Estimated by a model fitted to DFT

crystal, space group, system, method, remark, result
W, Im-3m, "C migration by the vacancy mechanism, bcc, on W's site, paired with a vacancy of W", ML-predicted r2SCAN meta-GGA, -, migration barrier 1.9 eV
monoclinic HfO2, -, (K_i–Be_Hf) defect complex, ML-predicted HSE06 hybrid DFT, -, binding energy of the complex for Be_Hf (q = 0) + K_i (q = +1) ⇌ (Be_Hf-K_i) (q = +1) (isolated defects minus complex) 1.34 eV
h-BN, -, (O_i–Al_B) defect complex, ML-HSE06 hybrid DFT, -, binding energy of the complex for EF at the VBM (isolated defects minus complex) 1.06 eV
hafnon (HfSiO4), -, (C_i–La_Hf) defect complex, ML-HSE06 hybrid DFT, shallow levels aren't counted, donor level (+1/0) above Ev 3.24 eV
C, "Fd-3m, no. 227", (Au_C–As_C) defect complex, ML-HSE06 hybrid DFT, -, binding energy of the complex for EF at midgap (isolated defects minus complex) 2.85 eV
α-Al2O3, -, (Cu_i–Cl_O) defect complex, ML-predicted HSE06 hybrid DFT, -, binding energy of the complex for Cl_O (q = +1) + Cu_i (q = +3) ⇌ (Cl_O-Cu_i) (q = +4) (isolated defects minus complex) -0.77 eV
Cu2 O1, "Pn-3m, no. 224", (Li_i–In_Cu) defect complex, estimated HSE06 hybrid DFT, -, binding energy of the complex for In_Cu (q = 0) + Li_i (q = 0) ⇌ (In_Cu-Li_i) (q = 0) (isolated defects minus complex) 0.07 eV
α-quartz SiO2, P3221, "interstitial O next to interstitial vanadium (V, which isn't a vacancy)", surrogate HSE06 hybrid DFT, shallow levels aren't counted, donor level (+1/0) above Ev 3.99 eV
zincblende SiC, -, (Al_Si–Al_Si) defect complex, surrogate HSE06 hybrid DFT, shallow levels aren't counted, acceptor level (0/-1) above Ev 0.28 eV
monoclinic Ga2O3, -, (V_Ga–As_O) defect complex, ML-estimated HSE06 hybrid DFT, -, binding energy of the complex for As_O (q = +1) + V_Ga (q = -3) ⇌ (As_O-V_Ga) (q = -2) (isolated defects minus complex) 2.81 eV
rutile GeO2, -, "interstitial lanthanum diffusion, q = +3", ML-r2SCAN meta-GGA, -, migration barrier 1.78 eV
InGaZnO4, P2/m, "Te migration by the interstitial mechanism, ordered crystalline, charge +2", surrogate HSE06 hybrid DFT, -, migration barrier 1.15 eV